crystal & symmetry & functional & phonon cut-off frequency ν_max [cm⁻¹] \\
\hline
CaMg3Sc2V2O12 & P-1 & ML-r²SCAN & 875 \\
Ca2MnN2 & C2/m & ML-r²SCAN & 690 \\
Cd2TeSe & I-42d & ML-r2SCAN+rVV10 & 193 \\
LaNi4P12 & P21/c & ML-r²SCAN & 445 \\
Th(C4H4N2)2(SeCN)2 & C2/m & ML-r2SCAN+rVV10 & 3323 \\
Mn2CrVO6 & P1 & ML-r2SCAN+U & 735 \\
Hf3ZrTi4C2N6 & Imm2 & ML-r²SCAN & 715 \\
ordered Mg0.75Hg0.25S & Pmn21 & ML-r2SCAN+rVV10 & 410 \\